# Properties predicted by machine learning for real and hypothetical materials (not first-principles results)

MgTc2O8 (space group P-3m1) was studied in ML-r2SCAN+rVV10, where its hole mass (in the ab plane) equals 4 m_e.
Within ML-r2SCAN meta-GGA, Ag4OIBr (space group I4mm) is found to have a hole mass (in the ab plane) of 0.8 m_e.
As3PN3Cl11 (space group P-4m2) was studied in ML-r2SCAN+rVV10, where its hole mass (in the ab plane) equals 9 m_e.
Within ML-r2SCAN meta-GGA, Cs2Ga4U6S17 (space group P4/mnc) is found to have a hole mass (in the ab plane) of 11 m_e.
Within ML-r2SCAN+rVV10, Rb2Sr2BiAs (space group P4mm) is found to have a hole mass (in the ab plane) of 1.5 m_e.
Within ML-r2SCAN meta-GGA, Ba2GeO2N2 (space group I4/mmm) is found to have a hole mass (in the ab plane) of 0.8 m_e.
Sb3PdH7 (space group P4/mbm) was studied in ML-r2SCAN meta-GGA, where its hole mass (in the ab plane) equals 0.7 m_e.
Within ML-r2SCAN+rVV10, Ag2ZnCl4 (space group I-42m) is found to have a hole mass (in the ab plane) of 2.0 m_e.
Within ML-r2SCAN+rVV10, MgCa4S5 (space group P3m1) is found to have a hole mass (in the ab plane) of 1.5 m_e.
Rb3Bi3ZrS8 (space group R-3m) was studied in ML-r2SCAN+rVV10, where its hole mass (in the ab plane) equals 0.9 m_e.
Within ML-r2SCAN meta-GGA, CrSn3(PO4)6 (space group R3) is found to have a hole mass (in the ab plane) of 16 m_e.
CsNaPbF6 (space group P312) was studied in ML-r2SCAN meta-GGA, where its hole mass (in the ab plane) equals 18 m_e.
Within ML-r2SCAN meta-GGA, Sr2ScO3F (space group P4/nmm) is found to have a hole mass (in the ab plane) of 1.2 m_e.
Within ML-r2SCAN meta-GGA, TlRbMo2O8 (space group P-3m1) is found to have a hole mass (in the ab plane) of 5 m_e.
UCl2F (space group R3m) was studied in ML-r2SCAN+rVV10, where its hole mass (in the ab plane) equals 18 m_e.
Within ML-r2SCAN+rVV10, Rb2ZnZrSe4 (space group I-42m) is found to have a hole mass (in the ab plane) of 1.5 m_e.